compound  symmetry  functional  result
Tl2GeMo3S8  P63mc, no. 186  ML-r²SCAN+U  estimated direct band gap deformation potential ∂Eg,dir/∂ln V 0.82 eV
Mg5TiS6  C2/m, no. 12  ML-HSE06 hybrid DFT  normal-incidence reflectance below the band gap 0.158
NbP  P63/mmc  ML-r2SCAN meta-GGA  absorption cross section per unit volume of a small sphere in water from 400 to 700 nm 13.1 μm²/μm³
Sr38Ca4MgTe7Pb21  P3m1, no. 156  ML-r2SCAN meta-GGA  cohesion energy calculated with SO coupling 2.86 eV per atom